Estimates, from a fitted model

For each compound: ML-estimated thermal conductivity [W/(m K)]; ML-estimated highest phonon frequency ω_max [cm⁻¹]
KLaZr2O6 3.05 786
CaAs3Sn4 10.8 186
BaPdSe2 [Cmcm] 1.35 221
Ag2GeSO2 0.398 741
Fe5B2As 10.8 622
CuSbSCl2 0.95 353
LiY0.97Er0.03F4 5.3 467
BaCa2Sb2 2.88 186